Estimates for ideal, clean interfaces

When Pm-3m ScAl3 (110) grown on P6_222 NbGe2 (10-10) is calculated with ML-r2SCAN+rVV10, the work of separation per unit area is 2.96 J m-2. We ran ML-r2SCAN+rVV10 on Cmcm Hf3AlN(021) on I4/m Ti4O5(100) and found that its work of separation per unit area is 2.66 J m-2. When P63/mmc Co(10-11) on Fd-3m YIr2(111) is calculated with ML-r2SCAN+rVV10, the work of separation per unit area is 3.58 J m-2. We ran ML-r2SCAN+rVV10 on Fm-3m Au (100) grown on P-6m2 NbN (10-12) and found that its work of separation per unit area is 3.87 J m-2. We ran ML-r2SCAN+rVV10 on Fm-3m Co (110) grown on Fm-3m RbBr (110) (remark: this method failed a lab check: work of separation) and found that its work of separation per unit area is 0.43 J m-2. When Pnma TiSi(110) on R-3c TeO3(01-12) is calculated with ML-r2SCAN+rVV10 (remark: this method failed a lab check: work of separation), the work of separation per unit area is 6.25 J m-2. When Cmcm Zr3AlN (001) grown on Pm-3m NdB6 (111) is calculated with ML-r2SCAN+rVV10, the work of separation per unit area is 2.49 J m-2. We ran ML-r2SCAN+rVV10 on I-4 ZnAl2Te4 (100) grown on I-42d MgSiAs2 (101) and found that its work of separation per unit area is 0.6 J m-2.